Machine-learning estimates, not calculations

formula & symmetry & case & method & remark & result \\
\hline
monoclinic ZrO2 & - & B_Zr-Cu_i pair & ML-predicted HSE06 & - & binding energy at E_F = mid-gap 1.67 eV \\
zinc-blende AlAs & F-43m & Zr_Al substitution next to interstitial Li & ML-estimated HSE06 & - & energy lowering upon pairing, Zr_Al(-1) + Li_i(+1) → Zr_Al–Li_i(0) 0.71 eV \\
wurtzite ZnO & - & nearest-neighbour pair of the Ta-on-Zn substitution and the Ba-on-Zn substitution & surrogate HSE06 & shallow levels aren't counted & ε(+2/+1) above the valence band maximum 2.2 eV \\
cubic Sc2O3 & Ia-3 & one N atom in an interstitial position as a nearest neighbour of S at a site normally held by O & estimated HSE06 & shallow levels aren't counted & ε(-1/-2) measured down from the conduction band edge 1.35 eV \\